Machine-learning estimates, not calculations

{"compound": "fluorite CeO2", "system": "nearest-neighbour configuration of interstitial Cl and Sr substituting for Ce", "method": "ML-HSE06", "remark": "shallow levels aren't counted", "-2/-3 level below the conduction band minimum [eV]": 0.46}
{"compound": "β-Ga2O3", "space_group": "C2/m", "system": "Al atom occupying a Ga site paired with N substituting for O", "method": "ML-estimated HSE06", "remark": "shallow levels aren't counted", "+3/+2 transition level relative to the CBM (downward) [eV]": 3.3}
{"compound": "theta-Al2O3", "space_group": "C2/m", "system": "complex of substitutional silicon on the aluminum sublattice and a silicon atom occupying an aluminum site", "method": "ML-estimated HSE06", "remark": "shallow levels aren't counted", "E_C − ε(0/-2) [eV]": 0.04}
{"compound": "fluorite CaF2", "system": "Na occupying one Ca site paired with a single Zn atom replacing Ca at nearest-neighbour distance", "method": "ML-estimated HSE06", "remark": "shallow levels aren't counted", "0/-1 transition level relative to the CBM (downward) [eV]": 7.81}